Surrogate-model predictions for materials that may not exist.

ML-r2SCAN on a learned potential's paths run on BaGa13Ir2W3 [Fm-3m], tungsten vacancy diffusion, path: the easiest finished: migration barrier = 3.42 eV
ML-r2SCAN with hybrid band edges run on Ga0.8Nd0.2O1.5–monolayer WSe2 interface (remark: a learned potential made the glass; this method failed a lab check; 4f levels left out) finished: electron barrier = 0.26 eV